Estimated by a model fitted to DFT

At the ML-estimated r²SCAN+rVV10 level, the cubic TiIr<sub>3</sub>(111)/orthorhombic BaSiO<sub>3</sub>(001) interface (remark: this method failed a lab check: work of separation) shows a work of separation per unit area of 1.24 J/m². According to ML-estimated r²SCAN+rVV10, the trigonal PtSe<sub>2</sub>(0001)/cubic BaS(100) interface (remark: this method failed a lab check: work of separation) has a work of separation per unit area of 0.45 J/m². According to ML-estimated r²SCAN+rVV10, the cubic Co<sub>2</sub>MnGa(110)/cubic Laves phase NdPt<sub>2</sub>(110) interface has a work of separation per unit area of 3.41 J/m². According to ML-estimated r²SCAN+rVV10, the orthorhombic V<sub>2</sub>C(110)/tetragonal CoPt(100) interface has a work of separation per unit area of 5.12 J/m². According to ML-estimated r²SCAN+rVV10, the tetragonal Sr<sub>3</sub>SiO<sub>5</sub>(101)/tetragonal BaHI(001) interface has a work of separation per unit area of 0.55 J/m². According to ML-estimated r²SCAN+rVV10, the bcc Cs(100)/cubic Co<sub>2</sub>MnGa(100) interface has a work of separation per unit area of 1.13 J/m². At the ML-estimated r²SCAN+rVV10 level, the fcc Rh(111)/trigonal BaMg<sub>2</sub>Bi<sub>2</sub>(10-11) interface (remark: this method failed a lab check: work of separation) shows a work of separation per unit area of 2 J/m². According to ML-estimated r²SCAN+rVV10, the monoclinic As<sub>2</sub>Te<sub>3</sub>(001)/trigonal PtS<sub>2</sub>(0001) interface has a work of separation per unit area of 0.28 J/m². According to ML-estimated r²SCAN+rVV10, Sr(111) in contact with Mo-terminated SrMoO<sub>3</sub>(001) (remark: this method has passed no lab check, and failed one on pairs that react) has an interface separation energy of 1.84 J/m². According to ML-estimated r²SCAN+rVV10, Fd-3m Pd13Te3(100) on Fm-3m PbS(100) (remark: this method failed a lab check: work of separation) has a work of separation per unit area of 1.44 J/m². At the ML-estimated r²SCAN+rVV10 level, Pm-3m Ni3Si(110) on Pm-3m Ni3Ge(110) shows a work of separation per unit area of 5.76 J/m². At the ML-estimated r²SCAN+rVV10 level, the cubic Co<sub>2</sub>MnSi(211)/orthorhombic Fe<sub>3</sub>C(110) interface shows a work of separation per unit area of 4.07 J/m². According to ML-estimated r²SCAN+rVV10, the cubic BaNbO<sub>3</sub>(100)/fcc Au(111) interface has a work of separation per unit area of 1.8 J/m². According to ML-estimated r²SCAN+rVV10, the cubic BaF<sub>2</sub>(111)/cubic NaCl(100) interface has a work of separation per unit area of 0.44 J/m². At the ML-estimated r²SCAN+rVV10 level, the cubic SrMg(111)/B2 TiRe(111) interface shows a work of separation per unit area of 2.92 J/m². According to ML-estimated r²SCAN+rVV10, the fcc Pt(111)/orthorhombic Sr<sub>3</sub>Sn<sub>2</sub>O<sub>7</sub>(100) interface (remark: this method failed a lab check: work of separation) has a work of separation per unit area of 1.08 J/m². According to ML-estimated r²SCAN+rVV10, the half-Heusler NbFeSb(110)/hexagonal WSe<sub>2</sub>(0001) interface has a work of separation per unit area of 0.64 J/m². According to ML-estimated r²SCAN+rVV10, Fd-3m Si(110) on I4mm BaSrTi2O6(100) [perovskite (110)] has a work of separation per unit area of 1.77 J/m². At the ML-estimated r²SCAN+rVV10 level, the cubic HfO<sub>2</sub>(111)/trigonal La<sub>2</sub>O<sub>2</sub>S(0001) interface shows a work of separation per unit area of 1.01 J/m². According to ML-estimated r²SCAN+rVV10, Im-3m Nb(100) on Fddd RuAl2(111) (remark: this method failed a lab check: work of separation) has a work of separation per unit area of 3.77 J/m². According to ML-estimated r²SCAN+rVV10, the hexagonal LaCu<sub>2</sub>(10-11)/orthorhombic BaI<sub>2</sub>(100) interface (remark: this method failed a lab check: work of separation) has a work of separation per unit area of 0.53 J/m². At the ML-estimated r²SCAN+rVV10 level, the orthorhombic Cu<sub>2</sub>GeTe<sub>3</sub>(101)/orthorhombic CrSBr(001) interface (remark: this method failed a lab check: work of separation) shows a work of separation per unit area of 0.23 J/m². According to ML-estimated r²SCAN+rVV10, the NaCl-type HoS(100)/trigonal Ti<sub>3</sub>O(10-10) interface has a work of separation per unit area of 2.12 J/m². According to ML-estimated r²SCAN+rVV10, the rhombohedral RhF<sub>3</sub>(01-12)/TiSi2-type RuAl<sub>2</sub>(001) interface has a work of separation per unit area of 2.03 J/m².